| Crystal | Symmetry | Method | Shear modulus G [GPa] |
|---|---|---|---|
| Cu2ZnHfO4 | P2/m | ML-DFT-r2SCAN | 41.1 |
| Mg4In3Cu2SnPd12 | C2/m | ML-DFT-r2SCAN | 37.9 |
| MgCd2MnS4 | I-42m | ML-DFT-r2SCAN | 18.1 |
| CaIn2Cu | P4/mmm | ML-DFT-r2SCAN | 29.3 |
| Ga7GeSi8O28 | P1 | ML-DFT-r2SCAN | 66 |
| RbAl14CdSi8As15 | P4/nmm | ML-DFT-r2SCAN | 23.0 |
| SrRaNi2P2 | P-3m1 | ML-DFT-r2SCAN | 37.5 |
| Sc2CoPtC | P4/mmm | ML-DFT-r2SCAN | 73 |